Task: estimate the ML model of the study of adsorption in HSE06 (starting from r²SCAN's structures) result for the (013) surface of Zr2NiAs (Amm2).
Answer: adsorption energy of S by HSE06 -3.2 eV

Task: estimate the ML-r²SCAN+rVV10 with HSE06 band edges result for P63/mmc Lu(10-10) on Fd-3m Lu2Ti2O7(100) (remark: this method failed a lab check).
Answer: electron barrier 0.4 eV

Task: estimate the ML-r²SCAN with HSE06 band edges result for the N_i defect in GaSi4C4N (R3m) (remark: further charges may be stable).
Answer: transition level above valence band (+1/0) 1.1 eV

Task: estimate the ML-r²SCAN+U, with HSE06's ε∞ result for columbite cadmium metatantalate.
Answer: static permittivity 24